Crystal & Symmetry & Case & Functional & Remark & Result \\
\hline
β-Al0.75Ga1.25O3/β-Al1.5In0.5O3 on β-AlIn0.25Ga0.75O3(010) & - & - & an ML model of a dielectric-dependent hybrid + spin-orbit coupling & this method failed a lab check & CBM of β-Al1.5In0.5O3 relative to β-Al0.75Ga1.25O3 0.0 eV \\
copper & - & isolated Pt solute atom & ML-DFT-r2SCAN & - & solution energy E_sol (elemental solute reference) -0.6 eV \\
amorphous La88Hf12 oxynitride with 50% N & - & - & ML-r²SCAN+rVV10 & a learned potential made the glass & material density 6.5 g/cm³ \\
tetragonal LaScAs & #129 & - & ML-r²SCAN, quasi-harmonic to first order & - & α_V/3 at room temperature (r2SCAN) 11 10⁻⁶/K \\
InP/In0.5Al0.5As0.0625Sb0.9375 (substrate: InP(001)) & - & - & ML-HSE06 + spin-orbit coupling & this method failed a lab check & VBM of InP relative to In0.5Al0.5As0.0625Sb0.9375 -1.2 eV \\
cubic Co2MnSb & #225 & - & ML-DFT-PBEsol & - & intrinsic resistivity at 300 K 9 μΩ-cm \\
amorphous Te52Ge31Ni17 oxide & - & - & ML-r²SCAN+rVV10 & a learned potential made the glass & Young's modulus E 52 GPa \\
monoclinic MgGa4O7 & #15 & (40-1) slab, from the bulk band edges & ML-DFT-HSE06 & - & ionization energy 8.7 eV \\
YIr on AlGaN2(0001) & - & - & ML-DFT-r2SCAN & - & areal energy density of the interface 0.9 J m-2 \\
PuGeO & Cmcm & (021) surface & ML-DFT-r2SCAN & - & energy of hydrogen adsorption with the regularized-restored SCAN (r²SCAN) functional -0.2 eV \\
cubic ZrO2(111)/tetragonal Sr2TiO4(001) stack & - & - & ML-r²SCAN+rVV10 & this method failed a lab check & W_sep 0.9 J m-2 \\
monoclinic Rb4SrHfPt2O7 & #8 & - & ML-DFT-HSE06 & - & electronic contribution to the dielectric constant 3.7 \\
trigonal Zr9Ni6Ru2Rh & #147 & - & ML-DFT-r2SCAN & - & bare plasma frequency ω_pl 2.8 eV \\
orthorhombic CdGaAsS & #29 & - & ML-DFT-HSE06 & - & estimated bandgap energy 1.6 eV \\
PtSn–ZnTe(001) interface & - & - & ML-r²SCAN with HSE06 band edges & this method failed a lab check & electron Schottky barrier 1.2 eV \\
InGa7N8 & Cm & Ga and In on each other's sites, charge: 0 & ML-DFT-r2SCAN & - & site-exchange energy for two neighboring atoms -0.4 eV \\